Machine-learning estimates for real and hypothetical materials (not calculations):

formula & space group & system & functional & remark & transition level above valence band (+1/0) [eV] \\
\hline
PtSi15O32 & C2/m & interstitial Pt & ML-HSE06 & further charges may be stable & 3.06 \\
trigonal YSc$_{2}$N$_{3}$ & P$\bar{3}$m1, #164 & H interstitial & ML-HSE06 & further charges may be stable & 0.91 \\